compound, theory, remark, formation energy [eV/atom]
"melt-quenched amorphous Hf–Al–La–O–N (17.5 at.% Hf, 12.8 at.% Al, 8.6 at.% La, 48.8 at.% O and 12.2 at.% N)", ML-r2SCAN+rVV10, a learned potential made the glass, -3.15
amorphous Ag9Te91, ML-r2SCAN+rVV10, a learned potential made the glass, 0.11
melt-quenched amorphous LaGeSe (atomic ratio La:Ge:Se = 55:27:18), ML-r2SCAN+rVV10, a learned potential made the glass, -1.10
melt-quenched amorphous GeSbS (atomic ratio Ge:Sb:S = 48:24:28), ML-r2SCAN+rVV10, a learned potential made the glass, -0.01
a-CoLaB (atomic ratio Co:La:B = 63:15:22), ML-DFT (r2SCAN), a learned potential made the glass, -0.02
"melt-quenched amorphous Y–B–Zr–O–N (19 at.% Y, 15.7 at.% B, 6.6 at.% Zr, 45.1 at.% O and 13.5 at.% N)", ML-r2SCAN+rVV10, a learned potential made the glass, -2.94
amorphous Zr67Si26Y7 oxide, ML-r2SCAN+rVV10, a learned potential made the glass, -3.48
"melt-quenched amorphous Mg–Zn–Ga–Te–O (24.5 at.% Mg, 14.6 at.% Zn, 4.2 at.% Ga, 3.8 at.% Te and 52.9 at.% O)", ML-r2SCAN+rVV10, a learned potential made the glass, -2.27
melt-quenched amorphous GeTeS (atomic ratio Ge:Te:S = 3:83:14), ML-r2SCAN+rVV10, a learned potential made the glass, 0.10
a-MgLa (atomic ratio Mg:La = 94:6), ML-r2SCAN+rVV10, a learned potential made the glass, 0.05
"melt-quenched amorphous In–Hf–Pb–Sn–O (20.5 at.% In, 7.5 at.% Hf, 7.9 at.% Pb, 3.5 at.% Sn and 60.6 at.% O)", ML-r2SCAN+rVV10, a learned potential made the glass, -2.23
amorphous Ge75Zr15Ta10 oxide, ML-r2SCAN+rVV10, a learned potential made the glass, -2.12
"melt-quenched amorphous Zr–B–O–N (30.5 at.% Zr, 6.7 at.% B, 46.5 at.% O and 16.3 at.% N)", ML-r2SCAN+rVV10, a learned potential made the glass, -2.93
"melt-quenched amorphous Sn–In–Ge–O (26.3 at.% Sn, 5.1 at.% In, 2.7 at.% Ge and 65.8 at.% O)", ML-r2SCAN+rVV10, a learned potential made the glass, -1.73
"melt-quenched amorphous Si–Hf–Ti–O (18.7 at.% Si, 11 at.% Hf, 3.7 at.% Ti and 66.7 at.% O)", ML-r2SCAN+rVV10, a learned potential made the glass, -3.22
melt-quenched amorphous LuGeSe (atomic ratio Lu:Ge:Se = 5:12:83), ML-r2SCAN+rVV10, a learned potential made the glass, -0.15
melt-quenched amorphous YAsTe (atomic ratio Y:As:Te = 40:4:56), ML-r2SCAN+rVV10, a learned potential made the glass, -1.18
amorphous Ta51Hf29Zr20 oxide, ML-r2SCAN+rVV10, a learned potential made the glass, -3.33
a-FeLaSi (atomic ratio Fe:La:Si = 81:12:7), ML-DFT (r2SCAN), a learned potential made the glass, 0.07
"melt-quenched amorphous SiBN:H (9 at.% Si, 62 at.% B, 21 at.% N and 8 at.% H, 2.339 g/cm3)", ML-r2SCAN+rVV10, a learned potential made the glass, -0.24
melt-quenched amorphous GeSiTeSe (atomic ratio Ge:Si:Te:Se = 30:11:50:9), ML-r2SCAN+rVV10, a learned potential made the glass, 0.01
"melt-quenched amorphous Nb–Ta–O (21.4 at.% Nb, 7.1 at.% Ta and 71.4 at.% O)", ML-r2SCAN+rVV10, a learned potential made the glass, -2.88
amorphous La29Ti28Ta28W15 oxide, ML-r2SCAN+rVV10, a learned potential made the glass, -3.21
amorphous Al54B25Ge16P5 oxide, ML-r2SCAN+rVV10, a learned potential made the glass, -2.71
"melt-quenched amorphous Hf–Zn–Ti–O (15.7 at.% Hf, 14.9 at.% Zn, 7.7 at.% Ti and 61.7 at.% O)", ML-r2SCAN+rVV10, a learned potential made the glass, -2.99
"melt-quenched amorphous B:H (65 at.% B and 35 at.% H, 1.885 g/cm3)", ML-r2SCAN+rVV10, a learned potential made the glass, 0.09
amorphous In50Al30Sn11Zn9 oxide, ML-r2SCAN+rVV10, a learned potential made the glass, -2.18
melt-quenched amorphous NiSi (atomic ratio Ni:Si = 46:54), ML-DFT (r2SCAN), a learned potential made the glass, -0.20
amorphous Hf50Sr50 oxynitride with 42% N, ML-r2SCAN+rVV10, a learned potential made the glass, -2.58
a-CoZrFeW (atomic ratio Co:Zr:Fe:W = 64:16:13:7), ML-DFT (r2SCAN), a learned potential made the glass, 0.04
"melt-quenched amorphous Hf–Nb–Zn–O (16.6 at.% Hf, 13.1 at.% Nb, 2.2 at.% Zn and 68.1 at.% O)", ML-r2SCAN+rVV10, a learned potential made the glass, -3.24
amorphous B52N48 at 2.877 g/cm³, ML-r2SCAN+rVV10, a learned potential made the glass, -0.89